Estimates, from a fitted model

# ML-estimated modulus of elasticity [gigapascals]; ML-estimated bulk modulus [gigapascals]
SrNi2Sb2, 71, 62
Co4Ge10.8Sn1.2, 160, 120
Eu2Be3Ga2S8, 82, 60
HfPt2, 195, 210
ZrV2Se7, 43.4, 39
Ta0.9La0.1, 158, 150
Ti3Nb2Cl3N2, 131, 80
P2_1 SnC4Ni4H10, 53, 38
Cu2Zr, 119, 120
Ru0.4V0.6, 263, 250
K3Pd2, 18.4, 18
Ti2AlC0.7N0.3, 280, 150
Im-3m Cs0.95As0.05, 2.22, 2.3
Ni0.33Fe0.335F0.067Al0.268, 167, 150
Ba2InCo2, 38.5, 29
Al5Co4Pt, 238, 180